Estimated by a model fitted to DFT

{"formula": "YB4(100) on a Gd2BiO2(101) substrate", "xc": "surrogate r²SCAN+rVV10", "work of separation [J/m²]": 2.13}
{"formula": "Immm Nb3B4(001) on C2/c Ta2O5(100)", "xc": "surrogate r²SCAN+rVV10", "remark": "this method failed a lab check: work of separation", "work of separation [J/m²]": 2.45}
{"formula": "Pm-3m SrTl(111) on P-6m2 MoP(10-11)", "xc": "surrogate r²SCAN+rVV10", "work of separation [J/m²]": 2.04}
{"formula": "Au(111) on a TiAl3(101) substrate", "xc": "surrogate r²SCAN+rVV10", "work of separation [J/m²]": 3.28}
{"formula": "P63/mmc Ti2GaN(0001) on R-3m CdCl2(0001)", "xc": "surrogate r²SCAN+rVV10", "remark": "this method failed a lab check: work of separation", "work of separation [J/m²]": 1.89}
{"formula": "NiTe2(0001) on a Nb2Se(100) substrate", "xc": "surrogate r²SCAN+rVV10", "work of separation [J/m²]": 1.29}
{"formula": "ZrTe(11-20) on a LaSn3(111) substrate", "xc": "surrogate r²SCAN+rVV10", "work of separation [J/m²]": 1.19}
{"formula": "Bi(01-12) on a Pt3Si(11-1) substrate", "xc": "surrogate r²SCAN+rVV10", "work of separation [J/m²]": 1.94}
{"formula": "CoGa3(001) on a ScGe(010) substrate", "xc": "surrogate r²SCAN+rVV10", "work of separation [J/m²]": 2.31}
{"formula": "Pt(001) on a tungsten carbide-type MoC(10−10) substrate", "xc": "surrogate r²SCAN+rVV10", "remark": "this method has passed no lab check, and failed one on pairs that react", "work of separation [J/m²]": 4.73}
{"formula": "PtGeSe(010) on a SrO(100) substrate", "xc": "surrogate r²SCAN+rVV10", "work of separation [J/m²]": 0.46}
{"formula": "NbSi2(0001) on an Al(100) substrate", "xc": "surrogate r²SCAN+rVV10", "work of separation [J/m²]": 2.72}
{"formula": "Ti2C(111) on a RuAl(100) substrate", "xc": "surrogate r²SCAN+rVV10", "work of separation [J/m²]": 6.12}
{"formula": "BaSnO3(110) on a Ge(100) substrate", "xc": "surrogate r²SCAN+rVV10", "work of separation [J/m²]": 1.56}
{"formula": "Ti3Ge(101) on a hexagonal Co(0001) substrate", "xc": "surrogate r²SCAN+rVV10", "work of separation [J/m²]": 3.93}
{"formula": "TmAu(111) on a monoclinic MoO2(100) substrate", "xc": "surrogate r²SCAN+rVV10", "work of separation [J/m²]": 2.65}
{"formula": "Be(10-11) on a LaMg(100) substrate", "xc": "surrogate r²SCAN+rVV10", "work of separation [J/m²]": 2.55}
{"formula": "CsS(010) on a HgI2(001) substrate", "xc": "surrogate r²SCAN+rVV10", "work of separation [J/m²]": 0.25}
{"formula": "cubic GeTe(100) on a SnF4(001) substrate", "xc": "surrogate r²SCAN+rVV10", "work of separation [J/m²]": 0.38}
{"formula": "ZnGeO3(0001) on a BeS(110) substrate", "xc": "surrogate r²SCAN+rVV10", "work of separation [J/m²]": 0.48}
{"formula": "TaC(100) on a V3B4(110) substrate", "xc": "surrogate r²SCAN+rVV10", "work of separation [J/m²]": 3.89}
{"formula": "SiC(110) (F-43m) on a Ba2TiO4(10-1) substrate", "xc": "surrogate r²SCAN+rVV10", "work of separation [J/m²]": 2}
{"formula": "Cmcm Zr3AlN(010) on Pnma BaI2(001)", "xc": "surrogate r²SCAN+rVV10", "remark": "this method failed a lab check: work of separation", "work of separation [J/m²]": 1.01}
{"formula": "Fm-3m LaP(100) on Cmc21 Ca3Ti2O7(100)", "xc": "surrogate r²SCAN+rVV10", "work of separation [J/m²]": 0.66}